Rough figures, taken from calculations and perturbed at random.

The entry for a S atom occupying an O lattice site paired with a Ti atom occupying a Ga lattice site in beta-gallium(III) oxide records the approximate HSE06 metastable transition level below conduction band (+4/+3) as about 3.44 eV.
For Si on Hf's site next to interstitial H in monoclinic HfO2 (P21/c), approximate r²SCAN gives the metastable transition level above valence band (+1/0) as 3.15 eV.
For magnesium sitting on aluminum or gallium sites where the Al0.5Ga0.5As layer meets the underlying GaAs(001) (sheet concentration of 1.56×10¹⁴ atoms/cm²), we find the approximate HSE06 partition energy (inside Al0.5Ga0.5As less inside GaAs) to be about -0.1 eV.
With approximate HSE06, the binding energy (positive if they attract) (between neutral defects) for a Si atom occupying a Ga lattice site paired with a Sn atom occupying an In lattice site in InGaZnO4 (IGZO) (No. 10, modeled as an ordered alloy) is about -0.20 eV.
The approximate r²SCAN number for the vacancy formation energy of vacancy-assisted diffusion of substitutional Ni on Ti sites in Ti (titanium) (No. 194, hcp) is 2.43 eV.
Approximate r²SCAN puts the binding energy (positive if they attract) (Si_Ga(+1) + v_Ga(-3) → Si_Ga–v_Ga(-2)) for Si on Ga's site next to a vacancy of Ga in zinc-blende GaP (F-43m) (remark: Si_Ga–v_Ga can rearrange into a lower defect; v_Ga can rearrange into a lower defect) at about 0.9 eV.
The entry for vacancy-assisted diffusion of substitutional Zr on Mo sites in Mo (molybdenum) (No. 229, bcc) records the approximate r²SCAN activation energy of diffusion as about 3.99 eV.
Method: approximate PBE0; property: binding energy (positive if they attract) (F_O(-1) + Y_Hf(-1) → F_O–Y_Hf(-2)); structure: a F atom occupying an O lattice site paired with an Y atom occupying a Hf lattice site in ordered Hf0.5Zr0.5O2 (No. 7, modeled as an ordered alloy); value: about 0.04 eV.
